Surrogate-model predictions

## diamond cubic Si, first-neighbour pair formed by the Ta-on-Si substitution and Al substituting for Si
ML-estimated HSE06 results
reaction energy gain for Al_Si(-1) + Ta_Si(+1) → Al_Si–Ta_Si(0): 0.68 eV

## germanium, first-neighbour pair formed by F at a site normally held by Ge and Si occupying one Ge site
ML-HSE06 results
pair binding energy at total charge -1: 0.44 eV

## alpha-Al2O3, complex of the Al vacancy and a Cu atom at an interstitial site
surrogate HSE06 results
binding energy for v_Al(-2) + Cu_i(+2) → v_Al–Cu_i(0): 4.18 eV

## α-quartz SiO2, Na_Si-H_i pair
ML-predicted HSE06 results
reaction energy gain for Na_Si(-1) + H_i(+1) → Na_Si–H_i(0): 3.16 eV

## InGaZnO4 in P2/m, Si at an O site next to Sn at a Ga site, an ordered alloy
ML-HSE06 results
energy lowering upon pairing, Si_O(+2) + Sn_Ga(+1) → Si_O–Sn_Ga(+3): -0.57 eV

## polar orthorhombic HfO2, As on O's site next to interstitial Be
surrogate HSE06 results
complex binding energy for total charge +1: 0.98 eV

## monoclinic ZrO2 in P21/c, nearest-neighbour configuration of Be at a site normally held by Zr and substitutional Y on the Zr site
ML-predicted HSE06 results
neutral complex dissociation energy: 1.47 eV

## wurtzite gallium(III) nitride, molybdenum-for-gallium substitution paired with an interstitial vanadium atom
surrogate HSE06 hybrid DFT results
E$_{bind}$ (E$_F$ = E$_v$ + E$_g$/2, energy released on pairing): -0.05 eV